Estimated by a model fitted to DFT

{"formula": "Pm-3m LaPd3(110) on P21/m Pt6Si5(001)", "xc": "estimated r²SCAN+rVV10", "work of separation W_sep [J/m2]": 3.42}
{"formula": "orthorhombic SrGa₂Te₄ (010) with an orthorhombic Mo₂C (101) overlayer", "xc": "estimated r²SCAN+rVV10", "remark": "this method failed a lab check: work of separation", "work of separation W_sep [J/m2]": 1.58}
{"formula": "trigonal CaSb₂O₆ (112̄0) with a tetragonal Ir₃Si (101) overlayer", "xc": "estimated r²SCAN+rVV10", "remark": "this method failed a lab check: work of separation", "work of separation W_sep [J/m2]": 2.22}
{"formula": "I4/mmm Sr4P2O(101) on P21/c ZrO2(110)", "xc": "estimated r²SCAN+rVV10", "work of separation W_sep [J/m2]": 1.48}